Machine-learning estimates, not calculations

Task: estimate the surrogate r2SCAN meta-GGA result for Ta migration by the vacancy mechanism in Al2O3 (R-3c) (corundum, on Al's site, paired with a vacancy of Al, charge -1).
Answer: migration barrier 2.77 eV